CsF6NaPb in P312, no. 149 | ML-r2SCAN | ab-plane hole mass: 18.1 m_e
B2Br8KRb in R3m, no. 160 | ML-r²SCAN+rVV10 | ab-plane hole mass: 5.1 m_e
Cl6OsSr in R-3m, no. 166 | ML-r²SCAN+rVV10 | ab-plane hole mass: 4.8 m_e
AlO6SbZn2 in R3, no. 146 | ML-r2SCAN | ab-plane hole mass: 3.6 m_e
F4H3K in R-3c, no. 167 | ML-r2SCAN | ab-plane hole mass: 18.1 m_e
BiMnO6Zn in P42nm, no. 102 | ML-r²SCAN+U | ab-plane hole mass: 3.10 m_e
RbNaZrBr6 in P-31c | ML-r²SCAN+rVV10 | ab-plane hole mass: 16.5 m_e
Cd4SSe2Te in I-42m, no. 121 | ML-r2SCAN | ab-plane hole mass: 0.66 m_e
BrErO in R-3m, no. 166 | ML-r2SCAN | ab-plane hole mass: 1.43 m_e
La4ScN5 in I4 | ML-r2SCAN | ab-plane hole mass: 1.07 m_e
RbZnInF6 in P-31c | ML-r2SCAN | ab-plane hole mass: 16.8 m_e
yttrium fluoride in P63cm, no. 185 | ML-r2SCAN | ab-plane hole mass: 7.2 m_e
AgAl2MgS4 in I-42m, no. 121 | ML-r2SCAN | ab-plane hole mass: 2.42 m_e
Cl6RbTlW in I4/mmm, no. 139 | ML-r²SCAN+U+rVV10 | ab-plane hole mass: 2.37 m_e
Ca3AsBr2Cl in P4/mmm | ML-r²SCAN+rVV10 | ab-plane hole mass: 0.53 m_e
TlBrCl2 in R-3m | ML-r²SCAN+rVV10 | ab-plane hole mass: 2.77 m_e